HfGe2(001)/La2O2S(0001) Schottky contact by ML-r²SCAN+rVV10 with HSE06 band edges (remark: this method failed a lab check) → n-type Schottky barrier 1.27 eV
Ga32As7P24Cl (P-43m), (100)-oriented surface by ML-r²SCAN → adsorption energy E_ads of H at the r2SCAN level -0.21 eV
In7AsP6 (Cmc21) by ML-r²SCAN+rVV10 → modulus of rigidity (G) 32.5 GPa
Hf3Zn3O (Fd-3m), O hopping between interstitial positions, path: the easiest by ML-r²SCAN on a learned potential's paths → diffusion barrier 1.62 eV
amorphous Ca0.76Bi0.21Pd0.03 by ML-r²SCAN (remark: a learned potential made the glass; the modulus is about 15% above a fully relaxed glass's) → modulus of elasticity 24.5 GPa
BaZrF6 (R-3), Zr on the Ba site by ML-r²SCAN with HSE06 band edges (remark: further charges may be stable) → E(0/−1) - E_VBM 8.14 eV
Zn2GaNbN4 (Pmn21) by ML-HSE06 → estimated bandgap 3.64 eV
KMnFeF6 (Imma) by ML-HSE06 → estimated bandgap 2.03 eV